1. Nd3CuO2Te3 [Pnma], (100) surface, from the bulk band edges: ML-DFT-r2SCAN (remark: 4f levels left out) ionization energy 4.29 eV
2. SrCON [P21/c], (011) surface, from the bulk band edges: ML-DFT-HSE06 ionization energy 5.79 eV
3. Li1 Lu1 O2 [P63/mmc, No. 194], (10-10) surface, from the bulk band edges: ML-DFT-HSE06 ionization energy 6.15 eV
4. La2V2S3O17 [P21/m], (31-1) surface, from the bulk band edges: ML-DFT-HSE06 ionization energy 9.08 eV
5. Ga1 O12 Sc7 [C2/c, No. 15], (21-1) surface, from the bulk band edges: ML-DFT-HSE06 ionization energy 7.55 eV
6. Li3Mg2ZnAs3 [Imm2], (130) surface, from the bulk band edges: ML-DFT-r2SCAN ionization energy 3.95 eV
7. ZnSe [F-43m], (110) surface, from the bulk band edges: ML-DFT-HSE06 ionization energy 6.28 eV
8. Be2B2O5 [Cmc21], (130) surface, from the bulk band edges: ML-DFT-HSE06 ionization energy 8.85 eV
9. SrRh2(V2O7)2 [P-1], (010) surface, from the bulk band edges: ML-DFT-HSE06 ionization energy 7.02 eV
10. Ac6 In3 Mo2 Na9 O24 Sn1 [R-3m, No. 166], (21-37) surface, from the bulk band edges: ML-DFT-r2SCAN ionization energy 3.03 eV
11. Sr3BiCoO6 [R-3c], (11-20) surface, from the bulk band edges: ML-r2SCAN+U ionization energy 3.17 eV
12. Ba2 O6 Ta1 Tm1 [P21/c, No. 14], (001) surface, from the bulk band edges: ML-DFT-HSE06 (remark: 4f levels left out) ionization energy 5.33 eV
13. ZnVP2O7 [P21/c], (110) surface, from the bulk band edges: ML-DFT-HSE06 ionization energy 5.04 eV
14. Br1 Se1 Ti1 [Pmmn, No. 59], (001) surface, from the bulk band edges: ML-DFT-HSE06 ionization energy 6.22 eV
15. La3RhS6 [R-3], (10-11) surface, from the bulk band edges: ML-DFT-r2SCAN ionization energy 5.27 eV
16. sodium manganese dioxide (NaMnO2) [P-1, No. 2], (010) surface, from the bulk band edges: ML-DFT-HSE06 ionization energy 4.98 eV
17. Li1 P7 Pt3 [P21/m, No. 11], (100) surface, from the bulk band edges: ML-DFT-HSE06 ionization energy 4.90 eV
18. O8 P2 Pt1 Sr1 [C2/c, No. 15], (001) surface, from the bulk band edges: ML-DFT-HSE06 ionization energy 5.55 eV
19. S6 V2 Zn1 [Pnma, No. 62], (010) surface, from the bulk band edges: ML-DFT-HSE06 ionization energy 6.29 eV
20. Ho2Te5O13 [P-1], (-113) surface, from the bulk band edges: ML-DFT-r2SCAN (remark: 4f levels left out) ionization energy 6.18 eV
21. Hf2 O6 Th1 [P21/c, No. 14], (010) surface, from the bulk band edges: ML-DFT-HSE06 ionization energy 7.95 eV
22. Ca2 Mg1 O3 [Cmc21, No. 36], (110) surface, from the bulk band edges: ML-DFT-HSE06 ionization energy 5.18 eV
23. Ag1 Co1 F6 [P-1, No. 2], (100) surface, from the bulk band edges: ML-r2SCAN+U ionization energy 9.52 eV
24. Cu2 Hg4 S7 Te1 Zn1 Zr1 [P21, No. 4], (100) surface, from the bulk band edges: ML-DFT-HSE06 ionization energy 5.74 eV